Predictions of a model fitted to DFT for known or invented materials (not first-principles results)

LaB₆(111) on Ca₂Ga₂O₅(010)
functional: ML-r²SCAN+rVV10
remark: this method failed a lab check
work of separation: 1.5 J/m²

Th(100) on Nb₅Se₄(110)
functional: ML-r²SCAN+rVV10
remark: this method failed a lab check
work of separation: 1.9 J/m²

ZrS₃(001) on t-ZrO₂(001)
functional: ML-r²SCAN+rVV10
remark: this method failed a lab check
work of separation: 0.3 J/m²

Pd₂Si(0001) on IrSi(010)
functional: ML-r²SCAN+rVV10
remark: this method failed a lab check
work of separation: 3.3 J/m²